# ML estimates for possibly hypothetical materials (not simulated directly)

IrCoKCl6 in C2 / ML-r²SCAN+U+rVV10 / energy separation to the next conduction band of the same spin 0.11 eV